Source of all values: a machine-learned model estimating the named method's output, not calculations or measurements. Some random noise has been added.

ML-r2SCAN meta-GGA puts the minimum segregation energy (interface minus semiconductor interior, at the most favourable site) for the Zn-on-Ge substitution at the plane of contact between Y and Ge(001) (remark: an idealized interface) at about -1.9 eV.
The best-site segregation energy for substitutional Be on the Si site at the interface between Nb$_{0.9}$Ti$_{0.1}$O$_{2.45}$ and SiGe(001) (remark: an idealized interface; a learned potential made the glass), according to ML-r2SCAN meta-GGA, is about -1.19 eV.
For the complex binding energy for neutral pair from neutral constituents (energy released on pairing) of the Zr_Si–La_Si center in zinc-blende Si₀.₅Ge₀.₅ (F4̄3m, No. 216, ordered alloy), ML-HSE06 hybrid DFT yields 2.00 eV.
Within the ML-r2SCAN meta-GGA approximation, the relaxed film-substrate work of separation for the Cu(111)/BaO-terminated BaZrO$_3$(001) (cubic perovskite type) stack with 1.4e15 atoms/cm² of Si between the layers (remark: not checked against measurements) takes the value 1.15 J m⁻².
Turning to the complex formed by a substitutional scandium impurity at the silicon site and a substitutional carbon impurity at the nitrogen site in β-Si3N4, the ML-HSE06 hybrid DFT binding energy (energy released on pairing) for neutral defects amounts to 0.1 eV.
Our ML-HSE06 hybrid DFT estimate of the sequential binding energy (energy with which the preformed neutral cluster holds one further neutral interstitial) for a single Sn2V defect in diamond cubic Si (Fd-3m) with the N interstitial attached is 3.6 eV.
With exchange and correlation described by ML-HSE06 hybrid DFT, the total binding energy (energy released on assembling the neutral cluster from isolated neutral defects) for a monovacancy with one Al and two Te substituted in its first shell in Si is 7.0 eV.
The ML-r2SCAN meta-GGA prediction for the segregation energy of the Cr_i defect at the Au (fcc)/Ge(111) interface (remark: an idealized interface) is about -1.8 eV.
With exchange and correlation described by ML-HSE06 hybrid DFT, the overall binding energy for the vacancy-centred SnGa3V cluster in diamond-cubic Ge (Fd-3m) (remark: all defects neutral) is about 2.8 eV.
ML-HSE06 hybrid DFT | a vacancy of Ga next to Re on Zn's site in InGaZnO4 (P2/m, an ordered alloy) | binding energy of the complex for neutral defects (isolated defects minus complex) | about 5.4 eV
For the association energy for neutral defects (positive means attraction) for a nearest-neighbor Nb_Si–Nb_Si pair in sinoite (Si₂N₂O), the ML-HSE06 hybrid DFT value is 1.2 eV.
Q: What is the ML-r2SCAN meta-GGA interfacial segregation energy for the Hf interstitial at an interface site in the HfSn/Si(001) stack (remark: an idealized interface)? A: -3.39 eV.
The predicted work of separation (relaxed separated slabs minus the joined interface, per unit area, with the impurity on its preferred side) for the CuPd(110)/Mo$_2$N(001) (anti-anatase type) stack with F at a coverage of 1/2 ML between the layers (remark: this method has passed no lab check, and failed one on pairs that react), using ML-r2SCAN+rVV10, is 1.3 J m⁻².
Applied to a complex of cobalt at the germanium position and tantalum at the germanium position in zinc blende SiGe (ordered alloy phase), ML-HSE06 hybrid DFT gives the pairing energy for neutral pair from neutral constituents (energy cost of separating the pair) as 2.0 eV.
This section concerns W at an interstitial site at the Y$_3$Si$_5$ (AlB2 type with ordered vacancies)/SiGe(110) interface (remark: an idealized interface), whose minimum segregation energy (interface minus semiconductor interior, at the most favourable site) in ML-r2SCAN meta-GGA is about -2.4 eV.
Checked the ML-r2SCAN meta-GGA segregation energy per dopant atom for Bi at a site normally held by Si at the boundary between Si(001) and a film of TiRh$_3$ (remark: an idealized interface) and got -1.2 eV.
